Properties predicted by machine learning for real and hypothetical materials (not simulated directly)

formula; space group; system; functional; formation energy of a pair of neighbouring anti-site defects [eV]
Mn₈V₄Mo₃Ru₃; No. 65; vanadium–ruthenium anti-site defect pair, charge: 0; ML-DFT (r2SCAN); -0.16
MnVO₃; No. 62; vanadium–manganese anti-site defect pair, charge: 0; ML-r²SCAN+U; 0.86
LaBO₄; No. 15; boron–lanthanum anti-site defect pair, charge: 0; ML-DFT (r2SCAN); 6.08
ordered In₀.₂Ga₀.₈Sb; No. 44; gallium–indium anti-site defect pair, charge: 0; ML-r²SCAN+rVV10; -0.09
TiTeSe; No. 12; tellurium–titanium anti-site defect pair, charge: 0; ML-DFT (r2SCAN); 3.98
NbInSnPd₂Rh₂; No. 87; indium–palladium anti-site defect pair, charge: 0; ML-DFT (r2SCAN); 1.06
ScRu₂; No. 191; ruthenium–scandium anti-site defect pair, charge: 0; ML-DFT (r2SCAN); 2.23
LuB₁₂; No. 225; boron–lutetium anti-site defect pair, charge: 0; ML-DFT (r2SCAN); 9.38
NbFe₆Ge₆; No. 191; iron–niobium anti-site defect pair, charge: 0; ML-DFT (r2SCAN); 2.01
La₃BiO₃; No. 12; bismuth–lanthanum anti-site defect pair, charge: 0; ML-DFT (r2SCAN); 5.89
Ba₃Nb₂O₈; No. 166; oxygen–barium anti-site defect pair, charge: 0; ML-DFT (r2SCAN); 7.00
Sc₃ZnCu₁₆Ni₃Sn; No. 2; zinc–copper anti-site defect pair, charge: 0; ML-DFT (r2SCAN); -0.10
NbPd₂Ag; No. 123; niobium–silver anti-site defect pair, charge: 0; ML-DFT (r2SCAN); 1.08
NiRh2Ge2; I4/mmm; Rh and Ge on each other's sites, charge: 0; ML-DFT (r2SCAN); 2.67
Ba₄N₂ClF; No. 166; nitrogen–chlorine anti-site defect pair, charge: 0; ML-DFT (r2SCAN); 1.31
Ca₈Np₃WN₁₂; No. 2; calcium–tungsten anti-site defect pair, charge: 0; ML-DFT (r2SCAN); 2.12
LaIrRh; No. 189; rhodium–lanthanum anti-site defect pair, charge: 0; ML-DFT (r2SCAN); 3.60
Ni₃Sn; No. 221; nickel–tin anti-site defect pair, charge: 0; ML-DFT (r2SCAN); 2.02
FeCu3; P4/mmm; Cu and Fe on each other's sites, charge: 0; ML-DFT (r2SCAN); -0.11
NbRh; No. 123; niobium–rhodium anti-site defect pair, charge: 0; ML-DFT (r2SCAN); 1.34
SrNiAl₂; No. 63; aluminum–nickel anti-site defect pair, charge: 0; ML-DFT (r2SCAN); 1.62
Sc₄PRh₅; No. 123; scandium–phosphorus anti-site defect pair, charge: 0; ML-DFT (r2SCAN); 1.06
Mg₂TiGeN₄; No. 31; germanium–titanium anti-site defect pair, charge: 0; ML-DFT (r2SCAN); -0.03
Ga₇Zn; No. 225; zinc–gallium anti-site defect pair, charge: 0; ML-DFT (r2SCAN); -0.13